Rough figures, taken from calculations and perturbed at random.

As for migration of the Ni interstitial in wurtzite BeO (neutral), the migration barrier (within the (0 0 1) plane) with approximate hybrid DFT (HSE06) comes out at 0.30 eV.
For migration of the Ta interstitial in zinc-blende GaP (neutral, unpaired electrons: 1) (remark: The search reached its limit of time before it had tried every likely hop, so a lower path is likelier than usual; If the spin changes on the way, to 3 unpaired electrons, the barrier in r2SCAN could be as low as 1.66 eV; If the spin changes on the way, to 3 unpaired electrons, the barrier in HSE06 could be as low as 1.70 eV), the approximate DFT (r2SCAN) migration barrier (in all three dimensions) is 1.92 eV.
Going by approximate hybrid DFT (HSE06), the migration barrier (within the (0 0 1) plane) for K migration by the interstitial mechanism in La2O3 (P-3m1, hexagonal, charge +1) should be about 1.1 eV.
Note that the approximate hybrid DFT (HSE06) migration barrier (in all three dimensions) for migration of the Sb interstitial in diamond-cubic Ge (+1 charge state) is 0.66 eV.
We report the approximate hybrid DFT (HSE06) migration barrier (along [0 0 1]) for migration of the Hf interstitial in rutile SnO2 (+4 charge state) as about 1.82 eV.
As for the Y–vacancy pair moving on the Ga sublattice in β-Ga2O3 (-3 charge state) (remark: r2SCAN's barrier changed by +0.34 eV from the smaller supercell to the larger, so it may not be converged in the cell's size; In r2SCAN a form with the empty site further from the guest, or the host further rearranged, lies up to 0.2 eV below the lowest compact form), the migration barrier (along [0 1 0]) with approximate hybrid DFT (HSE06) comes out at 2.31 eV.
Entry for migration of the Ru interstitial in garnet Y3Al5O12 (+4 charge state, unpaired electrons: 2) (remark: In r2SCAN a form with the displaced host atom further from the guest, or the host further rearranged, lies up to 0.2 eV below the lowest compact form): approximate hybrid DFT (HSE06) migration barrier (in all three dimensions) = 1.5 eV.
The approximate DFT (r2SCAN) result for the migration barrier (within the (0 0 1) plane) of N migration by the vacancy mechanism in BeO (P63mc, wurtzite, on O's site, paired with a vacancy of O, charge +1) is 2.44 eV.
Evaluating the migration barrier (along [1 0 1]) for Co migration by the interstitial mechanism in HfO2 (P21/c, monoclinic, charge +2, unpaired electrons: 1) (remark: If the spin changes on the way, to 3 unpaired electrons, the barrier in r2SCAN could be as low as 3.10 eV; If the spin changes on the way, to 3 unpaired electrons, the barrier in HSE06 could be as low as 2.89 eV) with approximate hybrid DFT (HSE06) gives about 3.81 eV.
In the case of migration of the W interstitial in zinc-blende BAs (neutral) (remark: In r2SCAN the search met a form with two or more host atoms on other elements' sites, 2.8 eV under the path's top), the migration barrier (in all three dimensions) from approximate hybrid DFT (HSE06) is about 3.65 eV.
For the migration barrier (in all three dimensions) for migration of the Br interstitial in rhombohedral YOF (+1 charge state), the approximate hybrid DFT (HSE06) value is about 1.97 eV.
Applied to migration of the Ge interstitial in zinc-blende GaAs (+2 charge state), approximate hybrid DFT (HSE06) gives the migration barrier (in all three dimensions) as about 1.2 eV.
The value we adopt for the approximate hybrid DFT (HSE06) migration barrier (along [0 0 1]) of Si migration by the interstitial mechanism in Ga2O3 (C2/m, β-phase, charge +4) (remark: In r2SCAN a form with the displaced host atom further from the guest, or the host further rearranged, lies up to 0.2 eV below the lowest compact form) is 1.3 eV.
The predicted migration barrier (along [0 1 0]) for the N–vacancy pair moving on the O sublattice in β-Ga2O3 (-1 charge state), using approximate hybrid DFT (HSE06), is about 4.4 eV.
Modelling migration of the Na interstitial in β-Si3N4 (+1 charge state) with approximate DFT (r2SCAN), one finds that the migration barrier (along [0 0 1]) is about 0.12 eV.
For a system consisting of migration of the Br interstitial in ordered zinc-blende Si0.5Ge0.5 (-1 charge state), the approximate hybrid DFT (HSE06) migration barrier (in all three dimensions) is about 1.15 eV.
For migration of the W interstitial in bixbyite In2O3 (+6 charge state) (remark: r2SCAN's barrier changed by -1.14 eV from the smaller supercell to the larger, so it may not be converged in the cell's size; In r2SCAN a form with the displaced host atom further from the guest, or the host further rearranged, lies up to 1.2 eV below the lowest compact form), we find the approximate hybrid DFT (HSE06) migration barrier (in all three dimensions) to be about 1.5 eV.
Within approximate DFT (r2SCAN), the migration barrier (within the (0 0 1) plane) for migration of the Na interstitial in bulk 2H-WSe2 (+1 charge state) (remark: r2SCAN's barrier changed by -0.11 eV from the smaller supercell to the larger, so it may not be converged in the cell's size) comes to 0.88 eV.
